Estimates, from a fitted model

fwiw the ML-estimated elastic constant C12 of Ba3InS4Br is 27 gigapascals